Neural-network predictions for real and hypothetical materials (not calculations)

We ran ML-HSE06 + SOC on Si0.1875Ge0.8125/Si0.4375Ge0.5625 on AlP0.625Sb0.375(110) (remark: this method failed a lab check) and found that its valence band offset E_v(Si0.1875Ge0.8125) − E_v(Si0.4375Ge0.5625) is 0.17 eV.

When the Al0.625Ga0.375As/In0.5Al0.5As0.1875P0.8125 heterojunction, strained to In0.6875Al0.3125As (110) is calculated with ML-HSE06 + SOC (remark: this method failed a lab check), the valence band offset E_v(Al0.625Ga0.375As) − E_v(In0.5Al0.5As0.1875P0.8125) is 0.30 eV.

We ran ML-HSE06 + SOC on the AlAs/In0.375Al0.5Ga0.125As heterojunction, strained to GaAs (001) (remark: this method failed a lab check) and found that its valence band offset E_v(AlAs) − E_v(In0.375Al0.5Ga0.125As) is -0.43 eV.

When the In0.6875Al0.125Ga0.1875As0.5Sb0.5/In0.5Al0.5P0.3125Sb0.6875 heterojunction, strained to In0.875Al0.125As (001) is calculated with ML-HSE06 + SOC (remark: this method failed a lab check), the valence band offset E_v(In0.6875Al0.125Ga0.1875As0.5Sb0.5) − E_v(In0.5Al0.5P0.3125Sb0.6875) is 0.11 eV.

We ran ML-HSE06 + SOC on the In0.5Al0.5As0.8125Sb0.1875/In0.75Ga0.25P heterojunction, strained to InP (001) (remark: this method failed a lab check) and found that its valence band offset E_v(In0.5Al0.5As0.8125Sb0.1875) − E_v(In0.75Ga0.25P) is 0.37 eV.

We ran ML-HSE06 + SOC on the In0.8125Ga0.1875As0.625P0.375/In0.9375Al0.0625P0.625Sb0.375 heterojunction, strained to InP (110) (remark: this method failed a lab check) and found that its valence band offset E_v(In0.8125Ga0.1875As0.625P0.375) − E_v(In0.9375Al0.0625P0.625Sb0.375) is -0.48 eV.

When the AlN/In0.1875Ga0.8125N heterojunction, strained to GaN (10−10) is calculated with ML-HSE06 + SOC (remark: this method failed a lab check), the valence band offset E_v(AlN) − E_v(In0.1875Ga0.8125N) is -0.79 eV.

We ran ML-HSE06 + SOC on In0.1875Al0.0625Ga0.75As/Zn0.25Mg0.75S0.6875Se0.3125 on GaAs(001) (remark: this method failed a lab check) and found that its valence band offset E_v(In0.1875Al0.0625Ga0.75As) − E_v(Zn0.25Mg0.75S0.6875Se0.3125) is 2.01 eV.

When Zn0.625Mg0.375S0.9375Te0.0625/Al0.875Ga0.125P on In0.5Al0.5P(001) is calculated with ML-HSE06 + SOC (remark: this method failed a lab check), the valence band offset E_v(Zn0.625Mg0.375S0.9375Te0.0625) − E_v(Al0.875Ga0.125P) is -0.61 eV.

When ZnS0.3125Se0.5Te0.1875/Zn0.6875Cd0.3125S0.4375Se0.5625 on Si0.5625Ge0.4375(001) is calculated with ML-HSE06 + SOC (remark: this method failed a lab check), the valence band offset E_v(ZnS0.3125Se0.5Te0.1875) − E_v(Zn0.6875Cd0.3125S0.4375Se0.5625) is 0.44 eV.

When the Ge/Si0.96875Sn0.03125 heterojunction, strained to Si0.75Ge0.25 (001) is calculated with ML-HSE06 + SOC (remark: this method failed a lab check), the valence band offset E_v(Ge) − E_v(Si0.96875Sn0.03125) is 0.88 eV.

We ran ML-HSE06 + SOC on the Ge0.9375Sn0.0625/Si0.375Ge0.625 heterojunction, strained to Si0.75Ge0.25 (001) (remark: this method failed a lab check) and found that its valence band offset E_v(Ge0.9375Sn0.0625) − E_v(Si0.375Ge0.625) is 0.54 eV.

When the Hg0.0625Zn0.9375S0.1875Te0.8125/InP heterojunction, strained to InP (001) is calculated with ML-HSE06 + SOC (remark: this method failed a lab check), the valence band offset E_v(Hg0.0625Zn0.9375S0.1875Te0.8125) − E_v(InP) is 0.43 eV.

We ran ML-HSE06 + SOC on the Al0.75Ga0.25As/Al0.4375Ga0.5625As0.75Sb0.25 heterojunction, strained to In0.25Ga0.75As (001) (remark: this method failed a lab check) and found that its valence band offset E_v(Al0.75Ga0.25As) − E_v(Al0.4375Ga0.5625As0.75Sb0.25) is -0.45 eV.

When the GaAs0.875Sb0.125/Al0.5Ga0.5P0.625Sb0.375 heterojunction, strained to GaAs (001) is calculated with ML-HSE06 + SOC (remark: this method failed a lab check), the valence band offset E_v(GaAs0.875Sb0.125) − E_v(Al0.5Ga0.5P0.625Sb0.375) is 0.13 eV.

When the AlAs0.3125P0.6875/Al0.875Ga0.125As0.75P0.25 heterojunction, strained to AlAs0.4375P0.5625 (001) is calculated with ML-HSE06 + SOC (remark: this method failed a lab check), the valence band offset E_v(AlAs0.3125P0.6875) − E_v(Al0.875Ga0.125As0.75P0.25) is -0.33 eV.

We ran ML-HSE06 + SOC on the Zn0.9375Mg0.0625S0.1875Se0.8125/AlAs0.8125P0.0625Sb0.125 heterojunction, strained to GaAs (001) (remark: this method failed a lab check) and found that its valence band offset E_v(Zn0.9375Mg0.0625S0.1875Se0.8125) − E_v(AlAs0.8125P0.0625Sb0.125) is -0.89 eV.

When In0.25Ga0.75As/Si0.5Ge0.5 on Ge(110) is calculated with ML-HSE06 + SOC (remark: this method failed a lab check), the valence band offset E_v(In0.25Ga0.75As) − E_v(Si0.5Ge0.5) is -0.09 eV.

When InAs0.375P0.625/In0.375Al0.625As0.5Sb0.5 on In0.25Ga0.75As(001) is calculated with ML-HSE06 + SOC (remark: this method failed a lab check), the valence band offset E_v(InAs0.375P0.625) − E_v(In0.375Al0.625As0.5Sb0.5) is -0.52 eV.

When the In0.875Ga0.125As/In0.8125Al0.1875As heterojunction, strained to Al0.375Ga0.625Sb (001) is calculated with ML-HSE06 + SOC (remark: this method failed a lab check), the valence band offset E_v(In0.875Ga0.125As) − E_v(In0.8125Al0.1875As) is 0.08 eV.

We ran ML-HSE06 + SOC on the InAs/In0.625Ga0.375As0.75Sb0.25 heterojunction, strained to CdS0.125Se0.875 (110) (remark: this method failed a lab check) and found that its valence band offset E_v(InAs) − E_v(In0.625Ga0.375As0.75Sb0.25) is -0.25 eV.

We ran ML-HSE06 + SOC on the In0.75Al0.25As0.625P0.375/GaAs0.125Sb0.875 heterojunction, strained to In0.375Ga0.625Sb (001) (remark: this method failed a lab check) and found that its valence band offset E_v(In0.75Al0.25As0.625P0.375) − E_v(GaAs0.125Sb0.875) is -0.58 eV.

We ran ML-HSE06 + SOC on the InAs/GaAs0.5Sb0.5 heterojunction, strained to GaSb (001) (remark: this method failed a lab check) and found that its valence band offset E_v(InAs) − E_v(GaAs0.5Sb0.5) is -0.45 eV.

When the In0.75Al0.25P0.75Sb0.25/In0.5625Al0.1875Ga0.25As heterojunction, strained to InP (001) is calculated with ML-HSE06 + SOC (remark: this method failed a lab check), the valence band offset E_v(In0.75Al0.25P0.75Sb0.25) − E_v(In0.5625Al0.1875Ga0.25As) is 0.08 eV.